Surrogate-model predictions

We ran ML-estimated r2SCAN+rVV10 on rhombohedral Ni<sub>3</sub>Se<sub>2</sub>(10-11)/orthorhombic YSi(001) and found that its interface separation energy is 1.8 J m⁻².
We ran ML-estimated r2SCAN+rVV10 on Nb(110) on top of Cu<sub>2</sub>O(111) (remark: this method failed a lab check: a work of adhesion's change between two substrates) and found that its work of interfacial separation per unit area is 3.2 J m⁻².
We ran ML-estimated r2SCAN+rVV10 on trigonal Ta<sub>2</sub>C(01-11)/β′-TaRu(101) and found that its interface separation energy is 4.4 J m⁻².
We ran ML-estimated r2SCAN+rVV10 on tetragonal SrTiN<sub>2</sub>(001)/cubic BaSnO<sub>3</sub>(100) and found that its interface separation energy is 1.5 J m⁻².
When CuZn(110) on top of KMgF<sub>3</sub>(110) is calculated with ML-estimated r2SCAN+rVV10 (remark: this method failed a lab check: a work of adhesion's change between two substrates), the work of interfacial separation per unit area is 0.4 J m⁻².
We ran ML-estimated r2SCAN+rVV10 on P-4m2 InGaAs2(100) [zincblende (110)] on a Fm-3m Cs2PtCl6(110) substrate and found that its interface separation energy is 0.2 J m⁻².